Machine-learning estimates.

With ML-r²SCAN, we obtain for Pb in the Ag matrix (T = 400 K) a free energy of segregation to grain boundaries of -0.3 eV.
With ML-r²SCAN, we obtain for S in Ru at 400 K a free energy of segregation to grain boundaries of -1.7 eV.
Calculations on Cd in the Al matrix (T = 650 K) with ML-r²SCAN yield a free energy of segregation to grain boundaries of -0.4 eV.
Calculations on Pd dissolved in Co (hcp) at 400 K with ML-r²SCAN yield a free energy of segregation to grain boundaries of -0.3 eV.
Calculations on Zr in Ni at 750 K with ML-r²SCAN yield a free energy of segregation to grain boundaries of -1.1 eV.
Calculations on Ba in the Ir matrix (T = 450 K) with ML-r²SCAN yield a free energy of segregation to grain boundaries of -2.7 eV.
Calculations on Mn in the Al matrix (T = 450 K) with ML-r²SCAN yield a free energy of segregation to grain boundaries of -0.1 eV.
With ML-r²SCAN, we obtain for Tc in Al at 850 K a free energy of segregation to grain boundaries of -0.3 eV.
With ML-r²SCAN, we obtain for Hg in the W matrix (T = 500 K) a free energy of segregation to grain boundaries of -1.8 eV.
Calculations on Sn in the Mo matrix (T = 550 K) with ML-r²SCAN yield a free energy of segregation to grain boundaries of -0.9 eV.
With ML-r²SCAN, we obtain for As in the Ir matrix (T = 850 K) a free energy of segregation to grain boundaries of -1.1 eV.
Calculations on Sr in the Ni matrix (T = 550 K) with ML-r²SCAN yield a free energy of segregation to grain boundaries of -2.2 eV.
With ML-r²SCAN, we obtain for Si dissolved in Co (hcp) at 400 K a free energy of segregation to grain boundaries of -0.3 eV.
Calculations on Nb in the Ru matrix (T = 450 K) with ML-r²SCAN yield a free energy of segregation to grain boundaries of -0.3 eV.
Calculations on Zn in Pd at 400 K with ML-r²SCAN yield a free energy of segregation to grain boundaries of -0.1 eV.
Calculations on Cd in the Cu matrix (T = 500 K) with ML-r²SCAN yield a free energy of segregation to grain boundaries of -0.5 eV.